ML estimates for possibly hypothetical materials (not calculations)

We ran ML-r2SCAN+rVV10 with HSE06 band edges on Mg(0001) on BN(110) (zinc blende structure) and found that its n-type Schottky barrier is 2.32 eV.
When a film of Sc(0001) on ZnTiO3(0001) is calculated with ML-r2SCAN+rVV10 with HSE06 band edges, the n-type Schottky barrier is 0.69 eV.
When TiN(001) on Ca-ended CaSnO3(010) (orthorhombic perovskite structure) is calculated with ML-r2SCAN+rVV10 with HSE06 band edges, the n-type Schottky barrier is -0.17 eV.
When a film of Rh(111) on LaOBr(001) is calculated with ML-r2SCAN+rVV10 with HSE06 band edges, the n-type Schottky barrier is 1.69 eV.